| formula | method | remark | n-type barrier height [eV] |
|---|---|---|---|
| ZnSnP<sub>2</sub>(110) (I-42d) with a LaMg<sub>2</sub>(110) (Fd-3m) overlayer | ML-r²SCAN+rVV10 with HSE06 band edges | this method failed a lab check | 0.74 |